Approximate values from a learned model (not calculations).

Calculations on Al₆Fe₂ScZr₃ (space group R3m) with ML-r²SCAN yield an estimated bandgap of 0.00 eV.
Calculations on the (100) face of As₆F₂O₁₁Sr₃ (space group P2₁) (from the bulk band edges) with ML-HSE yield an ionization energy of 6.57 eV.
With ML-r²SCAN, we obtain for the (101) surface of Al4Sb3P (space group I-42m) an E_surf of 0.88 J/m2.
With ML-r2SCAN+rVV10 with HSE06 band edges, we obtain for P42/n Ag4SiO4(111) on P42/mnm CoF2(101) a VBM of Ag₄SiO₄ relative to CoF₂ of 0.78 eV.
Calculations on the (100) face of Bi₂Mg (space group C2/m) with an ML model of the study of adsorption in HSE06 (starting from r2SCAN's structures) yield an energy of sulfur adsorption with the Heyd–Scuseria–Ernzerhof (HSE06) functional of -0.48 eV.
With ML-r²SCAN, we obtain for CK₄O₃STe (space group P3m1) an estimated bandgap of 1.92 eV.
Calculations on the (132) face of B₂FeMoW (space group Imm2) with ML-r²SCAN yield an E_surf of 3.28 J/m2.
With ML-r2SCAN and r2SCAN+rVV10, we obtain for AgCaF3 (space group P-1) a high-frequency dielectric constant ε∞ of 2.53.
With ML-r²SCAN, we obtain for the (110) face of Ag₃Au₃Mg (space group Imm2) an E_surf of 0.92 J/m2.
With an ML model of the study of adsorption in HSE06 (starting from r2SCAN's structures), we obtain for the (101) face of Ba₂IrNPd (space group P4/mmm) an energy of sulfur adsorption with the Heyd–Scuseria–Ernzerhof (HSE06) functional of -2.23 eV.
Calculations on amorphous Si48Ge33W19 oxide with ML-r2SCAN+rVV10 (remark: a learned potential made the glass) yield a mass density of 3.46 g/cm^3.
With ML-r²SCAN, we obtain for largely disordered SrZr on a HfO₂ substrate, with 2 interfacial O atoms per nm² (remark: a learned potential made the glass) a work per unit area to separate the interface without relaxation of 3.45 J/m2.
With ML-r²SCAN, we obtain for BrClK₂O₆ (space group P-3) an isotropic average of the lattice thermal conductivity tensor at room temperature without isotopic disorder (phonon Boltzmann equation, r2SCAN meta-GGA) of 0.87 W/(m K).
Calculations on Nb migration by the vacancy mechanism in Nb2GeC (space group P63/mmc) (path: the easiest) with ML-r2SCAN on a learned potential's paths yield a migration energy of 3.32 eV.
Calculations on Ca₃O₁₂Rh₂Si₃ (space group Ia-3d) with ML-r²SCAN yield a r2SCAN-calculated ε_inf of 4.10.
With ML-r2SCAN+rVV10, we obtain for non-crystalline 34.2In₂O₃-40.3ZnO-25.5HfO₂ (mol%) (remark: a learned potential made the glass) a formation energy relative to the pure elements of -2.15 eV/atom.
With ML-HSE, we obtain for an Ag-on-Mg substitution in GeMgO₃ (space group C2/c) (remark: further charges may be stable) a donor level (+1/0) above Ev of 0.64 eV.
Calculations on an O-on-N substitution in BGa₇N₈ (space group Cm) (at the allowed chemical potentials that minimize its formation energy) with ML-r2SCAN with HSE06 band edges (remark: further charges may be stable) yield a defect formation energy with EF halfway between the VBM and CBM of -0.21 eV.
Calculations on amorphous Si21Te56Se23 with ML-r2SCAN with HSE06's shift (remark: a learned potential made the glass; this method failed a lab check) yield an estimated Tauc bandgap Eg of 0.95 eV.
Calculations on the (11-20) surface of Zr2V3Fe (space group P63/mmc) with ML-r²SCAN yield a workfunction of 3.67 eV.
Calculations on BeIrZr (space group Pmma) with ML-r²SCAN yield a shear modulus G of 87 GPa.
Calculations on Rh(111) on top of Ti-terminated Ti₂GaC(0001) with ML-r2SCAN+rVV10 (remark: this method failed a lab check) yield a work of separation (WoS) of 6.19 J/m2.
With ML-HSE06 with spin–orbit coupling, we obtain for the GaP/AlGaAs (93.75% Al) interface, (001) orientation, at the in-plane lattice constant of GaP₀.₈₇₅Sb₀.₁₂₅ (remark: this method failed a lab check) a VBM of GaP relative to Al₀.₉₃₇₅Ga₀.₀₆₂₅As of 0.00 eV.
With ML-r²SCAN, we obtain for AgB₃Cu₃InO₈ (space group P-1) a r2SCAN-calculated ε_inf of 4.15.
Calculations on Br₂ClRb₃ (space group P-3m1) with ML-r²SCAN yield a r2SCAN-calculated ε_inf of 2.37.
With ML-r²SCAN, we obtain for Ag₄CdSe₇Si₂ (space group Cc) a high-frequency dielectric constant ε∞ of 7.13.
With ML-HSE06 with spin–orbit coupling, we obtain for the GaAsP (25% P)/AlGaP (93.75% Al) interface, (001) orientation, at the in-plane lattice constant of InP (remark: this method failed a lab check) a CBM of Al₀.₉₃₇₅Ga₀.₀₆₂₅P relative to GaAs₀.₇₅P₀.₂₅ of -0.09 eV.
With ML-r²SCAN, we obtain for the (111) face of GaMnMo₂ (space group Fm-3m) a workfunction of 4.37 eV.
Calculations on Ag₃BiLa₂S₆ (space group C2/m) with ML-r²SCAN yield a static k value of 37.1.
With ML-HSE06 with spin-orbit coupling, we obtain for Na₈Pd₁₅Rb₁₂S₁₀ (space group P4/mbm) an estimated bandgap of 0.79 eV.
Calculations on Ir₂Mg₁₂Rh₂Y (space group C2/m) with ML-r²SCAN yield an intraband plasma frequency of 3.70 eV.
With ML-HSE06 with spin–orbit coupling, we obtain for the InAlAs (62.5% In)/In₀.₂₅Al₀.₇₅As₀.₈₇₅Sb₀.₁₂₅ interface, (001) orientation, at the in-plane lattice constant of GaAs (remark: this method failed a lab check) a VBM of In₀.₆₂₅Al₀.₃₇₅As relative to In₀.₂₅Al₀.₇₅As₀.₈₇₅Sb₀.₁₂₅ of 0.06 eV.